KCuSnF7 [Pmna] by ML-PBE0 → optical dielectric constant 2.06
Y4Ir [I4/m] by ML-DFT (r2SCAN) → estimated band gap 0.00 eV
V2Mo3O14 [P2_1/m], v_O migration, ion charge: -2, path: the easiest by ML-HSE06 on a learned potential's paths → migration energy 0.85 eV
Mg4Zn3SiAs6 [Cm], Sn_As by ML-hybrid DFT (HSE06) (remark: further charges may be stable) → (0/-) acceptor level above the valence band 0.44 eV
Mg4PdSn3 [Pmm2] by ML-DFT (r2SCAN) → incompressibility 55 GPa
BaAg2VTe3S [P1] by ML-r²SCAN+rVV10 → incompressibility 34.2 GPa
LaSn3 (110) [Pm-3m]/Zn2PN3 (100) [Cmc2_1] by ML-r²SCAN+rVV10 with HSE06 band edges (remark: this method failed a lab check) → n-type Schottky barrier 1.99 eV
amorphous Sr57B29Ti14 oxide by ML-r²SCAN+rVV10 (remark: a learned potential made the glass) → material density 3.94 g cm⁻³
CaW(AsO4)2 [C2/m] by ML-hybrid DFT (HSE06) → estimated band gap 2.05 eV
NiP2TeO8(20-1) surface [P-1], from the bulk band edges by ML-hybrid DFT (HSE06) → E_vac − E_VBM 8.76 eV
KTa0.25Nb0.75O3/AgSbO3 on NaTa0.25Sb0.75O3(001) by an ML model of a dielectric-dependent hybrid with spin–orbit coupling (remark: this method failed a lab check) → valence-band offset (first layer minus the second layer) -0.74 eV
AlTi2Te5(201) surface [C2/m] by ML-DFT (r2SCAN) → workfunction 4.89 eV
SrLuCdPSe2 [Cmcm] by ML-r²SCAN+rVV10 → incompressibility 53 GPa
TiTaVO6(100) surface [I4_1md] by ML-r²SCAN+U → γ_surf 0.95 J m-2
LaRh6GeSb3 [P-6m2] by ML-DFT (r2SCAN) → incompressibility 171 GPa
Pt (111) bonded to YAlO3 (010) by ML-r²SCAN+rVV10 (remark: this method failed a lab check) → ideal work of separation (W_sep) 1.87 J m-2